Ga8Ta3Sc8Si [Aem2] by ML-DFT (r2SCAN) -> states at the Fermi level 0.556 per eV per atom
Cu2Pt3Pd4 [C2/m] by ML-DFT (r2SCAN) -> states at the Fermi level 1.14 per eV per atom
Ta6Nb2Au [C2/m] by ML-DFT (r2SCAN) -> states at the Fermi level 0.79 per eV per atom
Al3In5La2 [Ibam] by ML-DFT (r2SCAN) -> states at the Fermi level 0.383 per eV per atom
Sb3AsRu3 [Cm] by ML-DFT (r2SCAN) -> states at the Fermi level 0.267 per eV per atom
Zn8PdY2 [Cmmm] by ML-DFT (r2SCAN) -> states at the Fermi level 0.423 per eV per atom
Cu3PdCo2 [R-3m] by ML-DFT (r2SCAN) -> states at the Fermi level 0.521 per eV per atom
InMo3N [Pm-3m] by ML-DFT (r2SCAN) -> states at the Fermi level 0.663 per eV per atom